Throughout this document, values are a machine-learned model's estimates of what the named functional would produce, not calculations or measurements. Some random noise has been added.

When In occupying one Si site sitting between the Sn film and the SiGe (110) surface (remark: an idealized interface) is treated with ML-r2SCAN, the interfacial segregation energy (energy at the preferred interface site, taking the semiconductor interior as zero) is -0.85 eV.
ML-r2SCAN | interstitial Mo sitting between the Nb$_5$Si$_3$ film and the SiGe (001) surface (remark: an idealized interface) | bulk-to-interface transfer energy (dopant energy at the best interface site minus that in the semiconductor) | -2.7 eV
With exchange and correlation described by ML-r2SCAN, the segregation energy (minimum dopant energy over interface sites minus its energy within the semiconductor) for an interface between ScPt$_3$ (relaxed from COD 1523300) and Si (111) containing one Au atom in an interstitial position (remark: an idealized interface) is -2.1 eV.
Turning to N on a host lattice site at the interface of Ge (111) with an overlayer of TaPd$_3$ (remark: an idealized interface), the ML-r2SCAN interfacial segregation energy (energy at the preferred interface site, taking the semiconductor interior as zero) amounts to -1.3 eV.
Entry for Al on a host lattice site at the interface of Ga on Si (111) (remark: an idealized interface): ML-r2SCAN interface segregation energy (referenced to the dopant inside the semiconductor, negative if the best interface site attracts it) = -0.27 eV.
We report the ML-r2SCAN segregation energy per atom (most stable interface position minus a position inside the semiconductor) for an extra Ta atom between lattice sites at an interface site in the Pd (fcc)/Ge (001) stack (remark: an idealized interface) as -2.8 eV.
The ML-r2SCAN functional places the solute segregation energy (energy with the dopant at its preferred interface site less that with it in the semiconductor) for P at a site normally held by Si at the interface that Si (110) forms with PtGe$_2$ (remark: an idealized interface) at -1.32 eV.
With ML-r2SCAN, the segregation energy (negative when the best interface site is more stable than a site inside the semiconductor) for the Ru interstitial at the plane of contact between B$_{0.9}$Hf$_{0.1}$O$_{1.55}$ and Si (001) (remark: an idealized interface; a learned potential made the glass) is 0.25 eV.
The ML-r2SCAN prediction for the interface segregation energy (lowest-energy interface site minus semiconductor bulk site) of the C_i defect in the interfacial region of SrSi/Si (110) (remark: an idealized interface) is -2.5 eV.
Turning to substitutional Zn on the Ge site at the interface that Ge (110) forms with Ni$_2$Si (remark: an idealized interface), the ML-r2SCAN interfacial dopant segregation energy amounts to -0.5 eV.
ML-r2SCAN puts the segregation energy (negative when the best interface site is more stable than a site inside the semiconductor) for Si substituting for Ge at the interface of Ge (001) with an overlayer of ScAs (remark: an idealized interface) at -0.5 eV.
With exchange and correlation described by ML-r2SCAN, the segregation energy (final minus initial energy as the dopant leaves the semiconductor interior for the best interface site) for Rh$_2$Ge (Co2Si type) on Si (001) with Ga on a host lattice site at the interface (remark: an idealized interface) is about -1.0 eV.
[ML-r2SCAN] The best-site segregation energy (interface minus semiconductor interior) for the Sn-on-Si substitution at the boundary between SiGe (001) and a film of Pt$_2$Si (ThH2 type) (remark: an idealized interface) is 0.3 eV.
